Surrogate-model predictions

surrogate r2SCAN+rVV10 predicts that the lithium metasilicate (100)–molybdenum (110) interface (remark: this method failed a lab check: a work of adhesion's change between two substrates) has an ideal work of separation of 0.7 J/m2.